compound, space group, functional, result
CsAgIn2Te4, P3121, ML-r²SCAN+rVV10, vibrational Helmholtz free energy at 600 K -261 meV atom⁻¹
Mg2CrO4, Pna21, ML-r²SCAN+U, m_dh* 6.5 m_e
monoclinic zinc selenate, "P2₁/m, monoclinic", ML-r²SCAN+rVV10 shifted to the HSE06 gap, static index of refraction (electronic only) 1.82
Sr11CaFe14Ni7Ru7, Cmmm, ML-r2SCAN, density of states at the Fermi level 0.548 per eV per atom
tetragonal MnMg₂O₄, "I4/mmm, tetragonal", ML-r²SCAN+U, log-log slope of magnetic moment versus volume 0.40
K4MgW3O12, P-1, ML-r2SCAN, m_dh* 15.6 m_e
orthorhombic ReK₃O₅, "Cmcm, orthorhombic", ML-r2SCAN, Debye-averaged speed of sound 2.40 km/s
La4SiPSe2, P2/m, ML-r²SCAN+rVV10, maximum ρλ over the transport axes 32.0 ×10⁻¹⁶ Ω m²